{"compound": "C9H13ClNO2P", "space_group": "P-1, No. 2", "system": "Te atom occupying a Cl lattice site (TeCl)", "method": "ML-r2SCAN with HSE06 band edges", "remark": "further charges may be stable", "transition level above valence band (+1/0) [eV]": 1.29}
{"compound": "Ba2CaB2O6", "space_group": "C2/m, No. 12", "system": "N atom occupying an O lattice site (NO)", "method": "ML-DD-RSH-CAM", "remark": "further charges may be stable", "transition level above valence band (+1/0) [eV]": 2.26}